| crystal | space group | theory | remark | highest zone-center phonon [cm⁻¹] |
|---|---|---|---|---|
| Zr5AuBi3 | P63/mcm | ML-r²SCAN | without LO-TO splitting | 219 |
| O5 V2 | C2/c, #15 | ML-r²SCANh | without LO-TO splitting | 993 |